Formula  Symmetry  Case  Theory  Remark  Defect formation enthalpy at mid-gap EF under the growth conditions most favourable to the defect [eV]
SrTm2O4  Cmcm  H(i)  an ML model of the study of a defect (r2SCAN, against HSE06's band edges)  further charges may be stable  0.3
SrTe  Fm-3m  H(i)  an ML model of the study of a defect (r2SCAN+rVV10, against HSE06's band edges)  further charges may be stable  2.2